These calculated values have been blurred a little, so none is exact.

As for Mn in place of Ga or In at the interface of In0.5Ga0.5As on InP(001) (1.43×10¹⁴ per cm²), the energy to transfer the dopant from the In<sub>0.5</sub>Ga<sub>0.5</sub>As interior to the interface with approximate DFT-HSE06 comes out at 0.09 eV.
The predicted energy to transfer the dopant from the Si<sub>0.5</sub>Ge<sub>0.5</sub> interior to the interface for C substituting for Ge or Si at the Si<sub>0.5</sub>Ge<sub>0.5</sub>/Si(110) heterointerface (1.19×10¹⁴ per cm²) (remark: the alloy is an ordered stand-in), using approximate DFT-r2SCAN, is about -0.1 eV.
According to approximate DFT-r2SCAN, the energy to transfer the dopant from the GaAs interior to the interface for interfacial As-site P in the In<sub>0.25</sub>Ga<sub>0.75</sub>As/GaAs(001) heterostructure (1.56×10¹⁴ per cm²) equals -0.08 eV.
The value we adopt for the approximate DFT-r2SCAN energy to transfer the dopant from the In<sub>0.5</sub>Ga<sub>0.5</sub>As interior to the interface of substitutional Sn on the Ga or In site at the In<sub>0.5</sub>Ga<sub>0.5</sub>As/InP(001) heterointerface (0.72×10¹⁴ per cm²) is 0.00 eV.
With exchange and correlation described by approximate DFT-HSE06, the energy to transfer the dopant from the In<sub>0.5</sub>Ga<sub>0.5</sub>P interior to the interface for interfacial P-site Bi in the In<sub>0.5</sub>Al<sub>0.5</sub>P/In<sub>0.5</sub>Ga<sub>0.5</sub>P(001) heterostructure (1.55×10¹⁴ per cm²) is about 0.0 eV.
The approximate DFT-r2SCAN functional places the energy of segregation from the silicon interior to the interface for S substituting for Ge or Si at the Si<sub>0.5</sub>Ge<sub>0.5</sub>/Si(001) heterointerface (0.84×10¹⁴ per cm²) (remark: the alloy is an ordered stand-in) at about -0.1 eV.
For a system consisting of Sb substituting for Ge or Si at the Ge/Si(001) heterointerface (1.69×10¹⁴ per cm²), the approximate DFT-HSE06 energy of segregation from the germanium interior to the interface is -0.11 eV.
